Estimates, from a fitted model

# ML-estimated elastic stiffness constant C12 [GPa]; ML-estimated Debye temperature θ_D [kelvins]
PtW2O8 66 320
CsRbCl2 7.9 160
BaLi2V2FeO8 68 430
Mg0.97Mn0.03O2H2 43.5 570
Bi2Sn2O7 110 410
Ce3Te3WF9 32.0 220
CdNaCl3 18.7 200
HfSeO4 38.2 300
Ag2BaSe2 33.7 180
Ti0.72V0.28 97 290
Fe2LuGe2N 88 350
Cr2Mg3Ge3O12 116 630
MoC0.9562N0.0398 210 760
BeNaF3 (Pm-3m) 31.9 480
ZnCs6Br8 7.5 120
Ti0.5Hf0.5C0.87 (Fm-3m) 108 640